Approximate values from a learned model for possibly hypothetical materials (not calculations)

Crystal & Symmetry & System & Theory & Remark & Result \\
\hline
monoclinic As1 I2 Th2 & P2$_{1}$/m, no. 11 & - & ML-r2SCAN & - & E$_{f}$ -1.37 eV atom⁻¹ \\
orthorhombic Co2 Cr1 Nb4 Rh8 Se8 Te16 & Pmc2$_{1}$, no. 26 & - & ML-r²SCAN+rVV10 & - & estimated band gap E$_{g}$ 0.00 eV \\
La2MgC4 & P4/mbm & (110) surface & ML-r2SCAN & - & H adsorption energy (r2SCAN) -0.71 eV \\
amorphous niobium indium oxide (Nb$_{0.5}$In$_{0.5}$O$_{2}$) & - & - & ML-r²SCAN+rVV10 & a learned potential made the glass & Young's modulus of elasticity 89 GPa \\
Rb3CaMg2F9 & P-3m1 & - & ML-HSE06+D3 & - & estimated band gap E$_{g}$ 9.44 eV \\
tetragonal Ba2 O1 S1 & P4/nmm, no. 129 & - & ML-r²SCAN and r²SCAN+rVV10 & - & static dielectric constant 19.4 \\
CdMn(AsO4)(OH) & Pnma & - & ML-r²SCAN+U & - & estimated band gap E$_{g}$ 1.55 eV \\
trigonal Cl7 Cr3 Te1 & P3m1, no. 156 & - & ML-r²SCAN+rVV10 & - & E$_{f}$ -1.36 eV atom⁻¹ \\
monoclinic Ca1 O8 Ti4 & C2/m, no. 12 & calcium vacancy hopping, ion charge: 3, path: the easiest & ML-HSE06 on a learned potential's paths & - & migration barrier E$_{m}$ 1.38 eV \\
tetragonal ordered SrTe$_{0.8}$S$_{0.2}$ & I4/mmm, no. 139 & - & ML-r²SCAN and r²SCAN+rVV10 & - & electronic contribution to the dielectric constant 5.16 \\
Ruddlesden-Popper Sr$_{3}$Mn$_{2}$O$_{7}$ & - & neutral vacancy on the oxygen sublattice, under oxygen-rich conditions & ML-r2SCAN & - & formation enthalpy 2.40 eV \\
W2Ru5AlB2 & P4/mbm & (001) surface & ML-r2SCAN & - & surface energy σ 3.14 J m-2 \\
GaN channel with a Hf$_{0.7}$Lu$_{0.3}$O$_{1.85}$ dielectric & - & - & ML-r²SCAN with hybrid band edges & a learned potential made the glass; this method failed a lab check & CBO (Hf$_{0.7}$Lu$_{0.3}$O$_{1.85}$ minus GaN) 1.81 eV \\
SrCaAlTaO6 & R3 & - & ML-r2SCAN & - & static dielectric constant 24.7 \\
tetragonal Co2 Ho3 In7 Ir5 & P4mm, no. 99 & - & ML-r2SCAN & - & Drude plasma energy ħΩ_p 2.72 eV \\
orthorhombic ordered In$_{0.2}$Al$_{0.8}$Sb & Imm2, no. 44 & - & ML-r²SCAN+rVV10 & - & incompressibility 56 GPa \\